Approximate values: calculated results with some random noise added.

The conduction band offset ΔE_c (positive if lower in the bottom layer) obtained with approximate r2SCAN+rVV10 with HSE06 band edges for Mo0.25W0.75Se2 on HfSe2 is about 0.73 eV.
Approximate HSE06 pair binding energy (energy cost of separating the pair) for neutral defects for C on O's site next to C on Si's site in α-quartz SiO2 (P3221): about 2.82 eV.
Checked the approximate r²SCAN segregation energy from bulk Ge for H in an interfacial interstitial site of the GaAs/Ge(001) heterostructure (0.78 x 10^14 cm^-2) (remark: another sort of site lies lower) and got -0.1 eV.
Checked the approximate HSE06 metastable acceptor ionization energy (0/-) for a native O interstitial in hexagonal La₂O₃ and got about 3.0 eV.
Within approximate r²SCAN, the energy of partitioning from GaN into Al₀.₂₅Ga₀.₇₅N for Al- or Ga-site Be at the Al₀.₂₅Ga₀.₇₅N-on-GaN(0001) interface (2.85 x 10^14 cm^-2) comes to 0.0 eV.
As for a defect pair of Si substituting for Al and a native N interstitial in wurtzite AlN (#186), the pair binding energy (energy cost of separating the pair) for neutral defects with approximate HSE06 comes out at 3.9 eV.
The short answer is that the approximate r²SCAN E(4+/3+) - E_VBM for a defect pair of C substituting for O and Zr substituting for Al in α-Al₂O₃ (#167) (remark: C_O–Zr_Al(+4) may not be converged; the host may rearrange around C_O–Zr_Al(+4)) is 1.02 eV.
In the approximate r²SCAN description of F interstitial migration in Ga1 N1 (#186, wurtzite, q = -1), the migration energy (E_m) parallel to [0 0 1] is 2.37 eV.
If you need the conduction band offset ΔE_c (positive if lower in the substrate) for a film of titanium dioxide (101) (I4₁/amd) on trigonal hafnium disulfide (0001), approximate r2SCAN+rVV10 with HSE06 band edges gives about 0.3 eV.
Q: What is the approximate r2SCAN+rVV10 ideal work of separation (W_sep) for Pm-3m SrTiO3(110) on Pnma Sb2S3(100)? A: 0.64 J m⁻².
The entry for a VPd₂/cadmium telluride (001) Schottky junction (remark: this method failed its lab check) records the approximate r2SCAN with HSE06 band edges hole Schottky barrier as about 0.7 eV.
For a system consisting of Cu as an interstitial at the interface of Si0.5Ge0.5 on Si(111) (0.65×10¹⁴ per cm²) (remark: another sort of site lies lower; the alloy is an ordered stand-in), the approximate r²SCAN segregation energy from bulk Si is 0.0 eV.
As for substitutional C on Ge or Si sites at the Si₀.₅Ge₀.₅/Ge(001) interface (1.55 x 10^14 cm^-2) (remark: the alloy is an ordered stand-in), the band offset shift (Si₀.₅Ge₀.₅ − Ge) with approximate HSE06 comes out at about 0.00 eV.
This section concerns Bi in place of Ge or Si at the interface of Ge on Si0.25Ge0.75(001) (1.59×10¹⁴ per cm²) (remark: the alloy is an ordered stand-in), whose energy difference ΔE for Ge-site substitution in the first Ge atomic layer, measured from the main interface site in approximate r²SCAN is 0.0 eV.
Density functional theory with approximate HSE06 puts the E_CBM - E(2+/+) for a defect pair of Al substituting for Hf and Ta substituting for Hf in ordered Hf₀.₅Zr₀.₅O₂ (#7, modeled as an ordered alloy) (remark: the host may rearrange around Al_Hf–Ta_Hf(+2)) at about 5.34 eV.
